Properties predicted by machine learning for real and hypothetical materials

1. rhombohedral Sc3Hf2B4N3 [R-3m]: ML-r2SCAN predicted band gap 0.0 eV